Rough figures, taken from calculations and perturbed at random

With approximate HSE06, we obtain for substitutional yttrium on the hafnium sublattice beside carbon on the oxygen site in HfO2 (Pca21) a binding energy (Fermi level at the conduction band's bottom) of -0.85 eV.
With approximate HSE06, we obtain for the Ti_Mo substitutional defect adjacent to a vacancy on the S sublattice in bulk 2H-MoS2 a stabilization energy of the pair in Ti_Mo(0) + v_S(0) → Ti_Mo–v_S(0) of 0.31 eV.
Calculations on the Ga-on-Si substitution and the F_i defect on neighbouring sites in silicon with approximate HSE06 yield a fixed-charge binding energy (q = 0) of 1.22 eV.
With approximate HSE06, we obtain for the B_Si-C_i pair in 4H-SiC (P63mc) a binding energy with the Fermi level at the conduction band's bottom of 0.84 eV.
Calculations on a C atom occupying an O site next to Ga on the In site in cubic In2O3 with approximate HSE06 (remark: C_O–Ga_In(+6) may not be converged; C_O(+6) may not be converged) yield an equilibrium binding energy at mid-gap of 1.95 eV.
With approximate HSE06, we obtain for an empty Al lattice site adjacent to F on the O sublattice in rhombohedral LaAlO3 (R-3c) a binding energy of the -2 complex of 1.08 eV.
With approximate HSE06, we obtain for the In_Zn-N_O complex in wurtzite ZnO a binding energy of the complex formed via In_Zn(+1) + N_O(0) → In_Zn–N_O(+1) of 0.09 eV.
With approximate HSE06, we obtain for a complex of a vacant Ga site and an extra, interstitial H atom in zinc-blende GaSb a neutral complex dissociation energy of 1.8 eV.
With approximate HSE06, we obtain for the V_Ca defect and interstitial H on neighbouring sites in fluorite CaF2 (remark: v_Ca–H_i(-3) may not be converged) an association energy for v_Ca(-2) + H_i(-1) → v_Ca–H_i(-3) of -0.61 eV.
With approximate HSE06, we obtain for the As_Si-Ga_Si pair in α-quartz SiO2 a stabilization energy of the pair in As_Si(+1) + Ga_Si(-1) → As_Si–Ga_Si(0) of 1.23 eV.
Calculations on the 1NN complex of F on the O sublattice with Si on the Ge sublattice in rutile GeO2 (P42/mnm) with approximate HSE06 yield a binding energy for F_O(+1) + Si_Ge(0) → F_O–Si_Ge(+1) of 0.35 eV.
With approximate HSE06, we obtain for a single Si atom replacing Al in the first coordination shell of Mg on the Al sublattice in theta-Al2O3 a binding energy (positive if they attract) (Mg_Al(0) + Si_Al(+1) → Mg_Al–Si_Al(+1)) of 0.47 eV.
With approximate HSE06, we obtain for the 1NN complex of one Y atom in place of a host Al atom with one Si atom in place of a host Al atom in wurtzite AlN (P63mc) a binding energy (positive if they attract) (Si_Al(+1) + Y_Al(0) → Si_Al–Y_Al(+1)) of 0.74 eV.
With approximate HSE06, we obtain for a complex of germanium at a zirconium site and substitutional scandium on the zirconium sublattice in monoclinic ZrO2 a neutral complex dissociation energy of 1.06 eV.
Calculations on Zr at a site normally held by Y directly beside a single Ca atom replacing Y in bixbyite Y2O3 with approximate HSE06 yield a binding energy of the complex formed via Ca_Y(-1) + Zr_Y(-1) → Ca_Y–Zr_Y(-2) of 0.17 eV.
With approximate HSE06, we obtain for the Se monovacancy with one Mo atom in place of a host W atom as its nearest neighbour in 2H-WSe2 a binding energy with the Fermi level at mid-gap of -0.12 eV.
Calculations on Cd on Ga's site next to P on N's site in wurtzite GaN (P63mc) with approximate HSE06 (remark: Cd_Ga–P_N can rearrange into a lower defect) yield a binding energy (positive if they attract) (Cd_Ga(0) + P_N(0) → Cd_Ga–P_N(0)) of 0.27 eV.
With approximate HSE06, we obtain for Si on Ga's site next to interstitial H in zinc-blende GaP a binding energy (positive if they attract) (between neutral defects) of 2.78 eV.
With approximate HSE06, we obtain for an extra F atom between lattice sites paired with Ga at a site normally held by Ge at nearest-neighbour distance in diamond-cubic Ge (Fd-3m) a neutral-state association energy of 0.77 eV.
Calculations on Al on C's site next to O on C's site in C (Fd-3m) with approximate HSE06 yield a binding energy (positive if they attract) (between neutral defects) of 5.85 eV.
With approximate HSE06, we obtain for a complex of Si at a N site and a H_i interstitial in β-Si3N4 a pair binding energy at total charge +2 of -0.85 eV.
With approximate HSE06, we obtain for a complex of Mg substituting for Cu and a vacancy on the Cu site in cuprite Cu2O a binding energy at E_F = mid-gap of 1.92 eV.
Calculations on zinc replacing a gallium atom paired with a gallium vacancy in crystalline InGaZnO4, with Ga and Zn ordered in rows with approximate HSE06 (remark: the host may rearrange around Zn_Ga–v_Ga(0); the host may rearrange around v_Ga(0); v_Ga can rearrange into a lower defect) yield a binding energy at E_F = mid-gap of 0.46 eV.
With approximate HSE06, we obtain for the nearest-neighbour configuration of one Si atom in place of a host Al atom and a vacancy left by a missing Al atom in zinc-blende AlAs (remark: Si_Al–v_Al can rearrange into a lower defect; v_Al can rearrange into a lower defect) a binding energy (attraction positive) for Si_Al(+1) + v_Al(-2) → Si_Al–v_Al(-1) of 0.78 eV.
With approximate HSE06, we obtain for a complex of scandium replacing a titanium atom and scandium on the titanium site in tetragonal SrTiO3 (remark: sensitive to the host's soft mode; the perfect host can distort, which the reference lacks) a neutral complex dissociation energy of 0.18 eV.
With approximate HSE06, we obtain for a single O atom replacing N paired with B at a site normally held by Si at nearest-neighbour distance in sinoite (Si2N2O) a binding energy with pair and constituents neutral of 5.7 eV.
With approximate HSE06, we obtain for the Al_Zr-Si_Hf complex in HfZrO4 (Pc) (an ordered alloy) (remark: some electrons of Al_Zr–Si_Hf(-2) may be the host's own) a fixed-charge binding energy for Al_Zr(-1) + Si_Hf(-1) → Al_Zr–Si_Hf(-2) of 0.26 eV.
With approximate HSE06, we obtain for the Fe-on-Ga substitution and C at a site normally held by O side by side in beta-Ga2O3 (C2/m) a binding energy (positive if they attract) (Fermi level at the conduction band's bottom) of -0.26 eV.